ML estimates for materials that may not exist (not first-principles results).

According to ML-r²SCAN+rVV10 with HSE06 band edges, a zirconium dopant on a scandium site in monoclinic ScYSe3 (C2/m) (remark: further charges may be stable) has an E(+/0) - E_VBM of 1.34 eV.
At the ML-DFT (r2SCAN) level, the interface between Cr3Ga and Ge(110) shows an interfacial energy per unit area (γ_int) of 1.49 J/m².
According to ML-DFT (r2SCAN), monoclinic Ni9CoGe2 (C2) has an intraband plasma frequency of 2.87 eV.
According to ML-DFT (r2SCAN), the (110) surface of Cu3Pt (I-43d) has a workfunction of 4.72 eV.